Throughout this document, values are a machine-learned model's estimates of what the named functional would produce, not calculations or measurements. Some random noise has been added.

For reference, the surrogate r2SCAN work of separation (relaxed, with the impurity staying on whichever surface gives the lower energy) for Nb(110) in contact with polar orthorhombic hafnia-type HfO2(210) across an interface containing 12.3 O atoms per square nanometre (remark: not checked against measurements) is 0.9 J/m².
System: a film of Na(110) on Si-ended FeSi-type CoSi(111) with F at 1.20 monolayer coverage at the interface (remark: this method has passed no lab check, and failed one on pairs that react); functional: surrogate r2SCAN+rVV10; work of separation (relaxed, with the impurity staying on whichever surface gives the lower energy): about 1.6 J/m².
Property: interface segregation energy; system: an interstitial Cl atom at the junction of Ti2Pd (relaxed from COD 1522585) and SiGe(001) (remark: an idealized interface); surrogate r2SCAN value: -3.24 eV.
Question: For W at an interstitial site bound to a vacancy whose nearest neighbours include one Te in silicon, what is the trapping energy (energy released when the neutral cluster binds one more neutral interstitial) in surrogate HSE06? Answer: 2.83 eV.
Note that the surrogate r2SCAN best-site segregation energy (interface minus semiconductor interior) for an extra S atom between lattice sites at the interface of SiGe(110) with an overlayer of Gd (remark: an idealized interface) is -6.4 eV.
For a system consisting of a vacancy decorated with one P and three Sn on adjacent substitutional sites in Ge (Fd-3m), the surrogate HSE06 total binding energy (energy released on assembling the neutral cluster from isolated neutral defects) is 3.09 eV.
Going by surrogate HSE06, the defect-defect binding energy for the Ca_Si substitutional defect with an extra Cr atom between lattice sites as its nearest neighbour in SiGe, ordered as zinc blende (the real alloy is random) (remark: all defects neutral) should be 2.2 eV.
If surrogate r2SCAN+rVV10 is used for RuAl(110) on orthorhombic perovskite-type YAlO3(100) with 10.5 S atoms per square nanometre where the two meet (remark: this method failed a lab check: a work of adhesion's change between two substrates), the resulting work of separation after relaxation is about 0.63 J/m2.
Estimated pair binding energy (neutral charge states, negative if unbound) for an extra Mn atom between lattice sites and the Ti interstitial side by side in silicon (surrogate HSE06): 1.1 eV.
The value we adopt for the surrogate HSE06 pair binding strength (energy by which the neutral pair lies below its separate neutral constituents) of Mn occupying one Ge site next to substitutional Ta on the Si site in SiGe, ordered as zinc blende (the real alloy is random) is 2.6 eV.
